SrLaInSeS<sub>3</sub> [Pnma] was studied in ML-r²SCAN+rVV10, where its hole mass equals 0.99 m_e.
Within ML-r²SCAN+U, Mg<sub>2</sub>CrO<sub>4</sub> [C2/c] is found to have a hole mass of 3.7 m_e.
CeH2Br3 [P63/mmc] was studied in ML-r²SCAN+U+rVV10, where its hole mass equals 19.4 m_e.
Within ML-r²SCAN+rVV10, Ge<sub>14</sub>H<sub>16</sub>O<sub>3</sub>Nb [P-1] is found to have a hole mass of 5.8 m_e.
Within ML-r²SCAN+rVV10, Cs<sub>4</sub>HgP<sub>2</sub> [R-3m] is found to have a hole mass of 1.57 m_e.
NaY<sub>2</sub>HO<sub>3</sub> [Immm] was studied in ML-DFT (r2SCAN), where its hole mass equals 1.39 m_e.
Cd<sub>3</sub>Ni<sub>2</sub>Sn<sub>3</sub>Cl<sub>12</sub>F<sub>4</sub> [Pmn2<sub>1</sub>] was studied in ML-r²SCAN+U, where its hole mass equals 2.36 m_e.
Within ML-r²SCAN+rVV10, BaTl<sub>3</sub>In<sub>5</sub>HgTe<sub>10</sub> [Pmna] is found to have a hole mass of 0.54 m_e.
C<sub>17</sub>H<sub>16</sub>ClBO<sub>2</sub> [P-1] was studied in ML-r²SCAN+rVV10, where its hole mass equals 9.2 m_e.
Within ML-r²SCAN+U, NaBiBP<sub>2</sub>O<sub>8</sub>(OH) [P2<sub>1</sub>/c] is found to have a hole mass of 3.7 m_e.
NdHSe [P6<sub>3</sub>/mmc] was studied in ML-DFT (r2SCAN), where its hole mass equals 0.49 m_e.
Mn<sub>13</sub>ZnSnO<sub>20</sub> [P2<sub>1</sub>/c] was studied in ML-r²SCAN+U, where its hole mass equals 4.9 m_e.
Within ML-r²SCAN+rVV10, C<sub>15</sub>H<sub>17</sub>N<sub>3</sub>OS [C2/c] is found to have a hole mass of 9.3 m_e.
La<sub>6</sub>CrGe<sub>2</sub>S<sub>14</sub> [P3] was studied in ML-DFT (r2SCAN), where its hole mass equals 12.4 m_e.
Within ML-r²SCAN+U, SrTi<sub>6</sub>O<sub>11</sub> [Cmc2<sub>1</sub>] is found to have a hole mass of 11.8 m_e.
Ag<sub>2</sub>MnSi<sub>2</sub>O<sub>6</sub> [Pna2<sub>1</sub>] was studied in ML-r²SCAN+U, where its hole mass equals 10.2 m_e.